Machine-learning estimates, not calculations

{"compound": "theta-Al2O3", "space_group": "C2/m", "system": "1NN complex of interstitial Mn with one Al atom in place of a host O atom", "method": "ML-predicted HSE06", "binding energy (positive if they attract) (Al_O(+1) + Mn_i(+1) → Al_O–Mn_i(+2)) [eV]": 1.33}
{"compound": "monoclinic HfO2", "system": "Se_O-Si_Hf complex", "method": "ML-HSE06", "energy gain upon Se_O(0) + Si_Hf(-2) → Se_O–Si_Hf(-2) [eV]": 1.21}
{"compound": "zinc-blende BN", "system": "F on N's site next to In on B's site", "method": "ML-predicted HSE06", "binding energy (positive if they attract) (between neutral defects) [eV]": 2.25}
{"compound": "3C-SiC", "system": "substitutional Zn on the C site immediately neighbouring an interstitial Mn atom", "method": "surrogate HSE06", "reaction energy gain for Zn_C(-1) + Mn_i(+2) → Zn_C–Mn_i(+1) [eV]": 2.82}
{"compound": "alpha-GaN", "system": "Fe_i-H_i pair", "method": "ML-estimated HSE06", "binding energy (positive if they attract) (Fe_i(0) + H_i(+1) → Fe_i–H_i(+1)) [eV]": 0.79}
{"compound": "α-quartz SiO2", "space_group": "P3221", "system": "Be substituting for Si next to Mg on the Si site", "method": "surrogate HSE06", "binding energy (positive if they attract) (Be_Si(-1) + Mg_Si(0) → Be_Si–Mg_Si(-1)) [eV]": 2.49}
{"compound": "monoclinic Ga2O3", "system": "complex of substitutional Si on the O site and the Zn-on-Ga substitution at nearest-neighbour separation", "method": "ML-estimated HSE06", "binding energy of the neutral pair [eV]": 2.11}
{"compound": "2H-AlN", "system": "Sb replacing an Al atom paired with a vacancy on the Al site", "method": "ML-HSE06", "binding energy, neutral complex from neutral partners [eV]": 5.45}